Estimates, from a fitted model

Columns: ML-estimated volume per atom [Å³]; ML-estimated bulk modulus [gigapascals]; ML-estimated Debye characteristic temperature [K]; ML-estimated formation enthalpy [eV/atom]; ML-estimated highest phonon frequency [cm⁻¹]
Ca3Fe2As4O16 = 12.73 90 446 -2.11 944
GdB2Os3 = 13.47 250 352 -0.36 601
RbZn1.6Mg2.4Sb3 = 28.9 28.3 206 -0.47 259
Si5Br8Cl4 = 32.0 7.9 126 -0.99 551
hexagonal SnAgCe (P-6m2, #187) = 25.7 64 233 -0.58 177
Sn3Fe2SrGe5 = 19.67 79 282 -0.20 261
MoRb2S3N = 27.9 16.5 170 -0.97 903
Al4CaSe2 = 22.2 55 344 -0.81 390
Mn3Ba2S6O18 = 13.94 44.2 331 -2.00 1113
Sr2Sn2DyCu3O8 = 14.02 103 362 -2.14 648
SmCs3Br6 = 43.3 12.6 114 -2.17 169
HgLa3O2 = 22.0 83 235 -2.30 304
Fe3AgH6Se2O14 = 10.40 67 384 -1.14 2109
Os3Sn4Sc = 19.31 151 277 -0.23 272
hexagonal Au5S (P6/mmm, #191) = 18.23 102 119 0.07 257
Yb4FeAs2S10 = 21.6 59 259 -1.36 385
orthorhombic Gd1.8Ho1.2TaO7 (C222_1, #20) = 13.51 145 418 -3.68 850
Ca2Bi2S3O2 = 21.4 48.9 228 -1.63 564
H2SnF6 = 12.07 13.1 261 -2.25 1874
AgLuO8W2 = 12.60 124 289 -2.36 916
Ba2.98Ag0.02Sb2 = 41.8 29.3 159 -1.18 136
AgLa5Ti2Se5O7 = 18.88 84 295 -2.86 614
NbCd = 18.90 117 301 0.07 204
HfRbS2O8 = 14.95 30.5 307 -2.32 1240
Cl2MnSe13Te5Y2 = 27.9 27.3 174 -0.62 281
AgK5CSe3O3 = 25.2 19.8 187 -1.32 1281
Ba2N2O2Te = 21.5 43.6 208 -1.60 1403
LiAl2Ge4Pb2 = 22.7 52 197 -0.09 381
KAl2Zn2CdClO6 = 15.41 73 356 -2.37 874
AgZnLaS3 = 21.7 59 265 -1.39 318
FeSr2F6 = 14.48 69 353 -3.60 484
NiLiN = 11.56 78 426 -0.27 833